Estimated by a model fitted to DFT

monoclinic HfO2, Sr_Hf-Cr_i pair
functional: ML-predicted HSE06
binding energy of the complex (energy released on pairing) for Fermi level at the conduction band minimum: -0.27 eV

quartz (SiO2) in P3_221, As_O-P_Si pair
functional: ML-predicted HSE06
binding energy of the complex (energy released on pairing) for Fermi level in the middle of the gap: 2.33 eV

4H-SiC in P63mc, K on C's site next to Mg on Si's site
functional: ML-HSE06
binding energy of the complex (energy released on pairing) for neutral pair from neutral constituents: 3.84 eV

α-Al2O3, Zr_Al-K_i pair
functional: estimated HSE06
binding energy of the complex (energy released on pairing) for neutral pair from neutral constituents: 1.88 eV

cubic BN, S_N-Ni_i pair
functional: ML-estimated HSE06
binding energy of the complex (energy released on pairing) for neutral pair from neutral constituents: 1.71 eV

wurtzite ZnO, Sr_Zn-Zn_i pair
functional: surrogate HSE06
binding energy of the complex (energy released on pairing) for Sr_Zn[0] + Zn_i[2+] -> (Sr_Zn–Zn_i)[2+]: 0.38 eV

wurtzite GaN, Lu_Ga-N_i pair
functional: estimated HSE06
binding energy of the complex (energy released on pairing) for Fermi level in the middle of the gap: 0.08 eV

diamond cubic Si in Fd-3m, Pt_Si-N_i pair
functional: ML-predicted HSE06
binding energy of the complex (energy released on pairing) for Pt_Si[0] + N_i[0] -> (Pt_Si–N_i)[0]: 1.47 eV

w-AlN, Cl_N-O_i pair
functional: ML-predicted HSE06
binding energy of the complex (energy released on pairing) for Fermi level at the conduction band minimum: 1.21 eV

β-Ga2O3 in C2/m, Mo_Ga-Y_Ga pair
functional: ML-predicted HSE06
binding energy of the complex (energy released on pairing) for Mo_Ga[+] + Y_Ga[0] -> (Mo_Ga–Y_Ga)[+]: 0.06 eV

m-ZrO2, S_O-Zn_Zr pair
functional: ML-estimated HSE06
binding energy of the complex (energy released on pairing) for neutral pair from neutral constituents: 3.73 eV

A-type La2O3, Ca_La-Na_i pair
functional: ML-HSE06
binding energy of the complex (energy released on pairing) for neutral pair from neutral constituents: 4.92 eV

α-quartz GeO2, Lu_Ge-N_O pair
functional: ML-estimated HSE06
binding energy of the complex (energy released on pairing) for Fermi level in the middle of the gap: 0.17 eV

HfSiO4 in I4_1/amd, H_i-K_i pair
functional: surrogate HSE06
binding energy of the complex (energy released on pairing) for H_i[-] + K_i[-] -> (H_i–K_i)[2-]: 0.18 eV

tetragonal SrTiO3 in I4/mcm, Ge_Sr-Cu_i pair
functional: estimated HSE06
binding energy of the complex (energy released on pairing) for Ge_Sr[0] + Cu_i[+] -> (Ge_Sr–Cu_i)[+]: 0.56 eV

tetragonal rutile SnO2, Ge_Sn-Sb_Sn pair
functional: estimated HSE06
binding energy of the complex (energy released on pairing) for Ge_Sn[0] + Sb_Sn[+] -> (Ge_Sn–Sb_Sn)[+]: 0.02 eV

bixbyite In2O3 in Ia-3, B_In-Ti_In pair
functional: ML-predicted HSE06
binding energy of the complex (energy released on pairing) for B_In[0] + Ti_In[+] -> (B_In–Ti_In)[+]: 0.15 eV

InGaZnO4 in P2/m, Sc_In-Vac_Ga pair, alloy in an ordered configuration
functional: ML-predicted HSE06
binding energy of the complex (energy released on pairing) for Sc_In[0] + Vac_Ga[2-] -> (Sc_In–Vac_Ga)[2-]: 0.09 eV

ordered Hf0.5Zr0.5O2 in Pc, Al_Hf-Vac_O pair, alloy in an ordered configuration
functional: estimated HSE06
binding energy of the complex (energy released on pairing) for Al_Hf[-] + Vac_O[2+] -> (Al_Hf–Vac_O)[+]: 1.21 eV

zinc-blende ZnSe in F-43m, Al on Zn's site next to B on Zn's site
functional: ML-HSE06
binding energy of the complex (energy released on pairing) for neutral pair from neutral constituents: 0.55 eV